LuPd(110) deposited on yttrium scandate (100) was studied in ML-r2SCAN+rVV10 (remark: this method failed a lab check), where its work of separation per unit area equals 1.96 J/m².
AuCu3Zn4Al8Sc2 (P31m) was studied in ML-r²SCAN, where its enthalpy of formation equals -0.32 eV atom⁻¹.
Oxygen at the arsenic position in SiAs2 (silicon diarsenide) (Pnma) was studied in ML-HSE (remark: further charges may be stable), where its transition level ε(−1/0) measured from the VBM equals 0.88 eV.
S on Si's site in Cu4MnSi2S7 (C2) was studied in ML-HSE (remark: further charges may be stable), where its transition level ε(0/+1) measured from the VBM equals 0.48 eV.
Within ML-r2SCAN+rVV10 with HSE06 band edges, tantalum(110) bonded to β-YF3-structured yttrium fluoride (111) is found to have an n-SBH of 3.50 eV.
Within ML-r2SCAN with HSE06 band edges, antimony at the tin position in Sn3GeO8 (Immm) (remark: further charges may be stable) is found to have a transition level ε(0/+1) measured from the VBM of 2.85 eV.
Within ML-r²SCAN, Zn6La2Ge (P-3m1) is found to have a bulk modulus K of 72 GPa.
PbZr0.75Ti0.25O3/La0.5Bi0.5Sc0.5Lu0.5O3 on SrZrO3(001) was studied in an ML model of a dielectric-dependent hybrid with spin–orbit coupling (remark: this method failed a lab check), where its CBO (La0.5Bi0.5Sc0.5Lu0.5O3 − PbZr0.75Ti0.25O3) equals 0.58 eV.
Within ML-PBEsol+U, Eu2ZnSi2S7 (P-421m) is found to have a high-frequency relative permittivity of 5.33.
The (01-1) face of Be3Mg2Th3Hf2N10 (P-1) was studied in ML-r²SCAN, where its IP equals 3.81 eV.
Ga3Pd2AuO6 (P21/c) was studied in ML-r²SCAN, where its average electron effective mass equals 0.84 m_e.
rhodium(001) bonded to anti-anatase-structured dimolybdenum nitride (100) was studied in ML-r2SCAN+rVV10 (remark: this method failed a lab check), where its interface separation energy equals 4.48 J/m².
Within ML-r²SCAN, Mn2Ta3 (P4/mbm) is found to have a modulus of rigidity (G) of 97 GPa.
The (100) face of CuCsO2 (P21/m) was studied in ML-r2SCAN+U, where its IP equals 3.50 eV.
PaTe3 (P63/mcm) was studied in ML-r2SCAN+rVV10, where its estimated E_g equals 0.00 eV.
Within ML-r2SCAN+rVV10, amorphous SiO2–ZrO2–Al2O3 (75.5 mol% SiO2, 18.1 mol% ZrO2, 6.4 mol% Al2O3) (remark: a learned potential made the glass) is found to have an elastic modulus (E) of 71 GPa.